{"formula": "Ca8Ga8IBr3", "sg": "R3m", "xc": "ML-HSE06", "predicted band gap [eV]": 0.0}
{"formula": "Ge18H13BrN2O", "sg": "P-1", "xc": "ML-r2SCAN+rVV10", "hole mass [m_e]": 1.2}
{"formula": "non-crystalline silicon-antimony-selenium-sulfur (17 at.% Si, 50 at.% Sb, 23 at.% Se and 10 at.% S)", "xc": "an ML model of a learned potential", "density [g/cm³]": 4.7}
{"formula": "RhTi2Be3", "sg": "P4/mmm", "case": "(001) slab", "xc": "ML-r2SCAN", "surface energy [J/m2]": 2.4}
{"formula": "Mg3Sb2Se6", "sg": "R-3c", "xc": "ML-r2SCAN", "electronic permittivity by r2SCAN": 10}
{"formula": "Ca4Te3Se", "sg": "P2/c", "xc": "ML-HSE06", "electronic permittivity": 5.6}
{"formula": "interface of Si0.09375Ge0.90625 with Si0.25Ge0.75, (001) orientation, at the in-plane lattice constant of Ge0.875Sn0.125", "xc": "ML-HSE06 + SOC", "remark": "this method failed a lab check", "electron barrier from the first layer into the second [eV]": -0.1}
{"formula": "β-BaB2O4(11-20) grown on cubic Ge(110)", "xc": "ML-r2SCAN+rVV10", "remark": "this method failed a lab check", "work of separation [J/m²]": 0.8}
{"formula": "Sc2ZrAu", "sg": "P4/mmm", "xc": "ML-r2SCAN", "shear modulus [GPa]": 39}
{"formula": "NaBiO2", "sg": "Pna2_1", "case": "(100) slab", "xc": "ML-r2SCAN", "ionization energy [eV]": 4.8}
{"formula": "BaPrVO4", "sg": "I4mm", "xc": "ML-r2SCAN+U", "bulk modulus [GPa]": 142}
{"formula": "Mn2Fe4Si3Ni12P3", "sg": "C2/m", "case": "(001) slab", "xc": "ML-r2SCAN", "surface energy [J/m2]": 1.8}
{"formula": "TlAl7Te4Se16", "sg": "I-4", "xc": "ML-r2SCAN", "electronic permittivity by r2SCAN": 8}
{"formula": "V7CrIr2Ru2", "sg": "P1", "xc": "ML-r2SCAN", "bulk modulus [GPa]": 238}
{"formula": "NbC(100)/monolayer antimonene", "xc": "ML-r2SCAN+rVV10 with HSE06 band edges", "remark": "this method failed a lab check", "electron barrier [eV]": 0.4}
{"formula": "a-In2O3/SiGe3", "xc": "ML-r2SCAN with hybrid band edges", "remark": "a learned potential made the glass; this method failed a lab check", "electron barrier [eV]": -1.2}
{"formula": "film of NbSn2 on c-BN(110)", "xc": "ML-r2SCAN with HSE06 band edges", "remark": "this method failed a lab check", "electron barrier [eV]": 2.6}
{"formula": "non-crystalline Si-Mg-O (cation ratio Si:Mg = 55:45)", "xc": "ML-HSE06", "remark": "a learned potential made the glass", "predicted gap with tail states [eV]": 5.4}
{"formula": "film of BePd on 6H-SiC(0001)", "xc": "ML-r2SCAN", "interface energy [J/m²]": 1.6}
{"formula": "Li8Nb2Al5Si3IO20", "sg": "Pm", "xc": "ML-r2SCAN", "hole mass [m_e]": 6}
{"formula": "Ag9AlS6", "sg": "P2/m", "xc": "ML-r2SCAN", "electronic permittivity by r2SCAN": 9}
{"formula": "amorphous Y58Lu24Hf18 oxide", "xc": "ML-r2SCAN", "remark": "a learned potential made the glass", "static dielectric constant": 18}
{"formula": "MgGaCrO4", "sg": "Imma", "xc": "ML-r2SCAN", "electronic permittivity by r2SCAN": 3.9}
{"formula": "ordered TiIn0.2Al0.8", "sg": "P4/mmm", "case": "(112) slab", "xc": "ML-r2SCAN", "work function [eV]": 4.2}
{"formula": "Tl4(OCN)Cl3", "sg": "I4mm", "case": "(312) slab", "xc": "ML-r2SCAN", "surface energy [J/m2]": 0.1}
{"formula": "CsRb2NbSi4O12", "sg": "P-1", "xc": "ML-r2SCAN", "hole mass [m_e]": 12}
{"formula": "non-crystalline titanium-selenium (6 at.% Ti and 94 at.% Se)", "xc": "ML-r2SCAN", "remark": "a learned potential made the glass", "static dielectric constant": 9}
{"formula": "interface between W(110) and SrO(001)", "xc": "ML-r2SCAN+rVV10 with HSE06 band edges", "electron barrier [eV]": 1.5}
{"formula": "Be5AgLa6", "sg": "Cmmm", "xc": "ML-r2SCAN", "plasma frequency [eV]": 3.4}
{"formula": "non-crystalline tin-arsenic-tellurium (36 at.% Sn, 44 at.% As and 20 at.% Te)", "xc": "ML-r2SCAN+rVV10", "remark": "a learned potential made the glass", "density [g/cm³]": 5.8}
{"formula": "Al3BC3", "sg": "Imm2", "xc": "ML-r2SCAN", "electronic permittivity by r2SCAN": 6.4}
{"formula": "Ca2SiS8O28", "sg": "P2_1/c", "xc": "ML-HSE06", "electronic permittivity": 2.3}